Output of a DFT surrogate for real and hypothetical materials (not simulated directly)

Formula  Symmetry  Case  Functional  Result
Y₂Ni₄GaSi₃  P4̄m2, no. 115  -  ML-r²SCAN  plasma frequency ωp 4.75 eV
V₅Ge  Cmmm, no. 65  migration of the vanadium vacancy, path: the easiest  ML-r2SCAN on a learned potential's paths  migration barrier 0.71 eV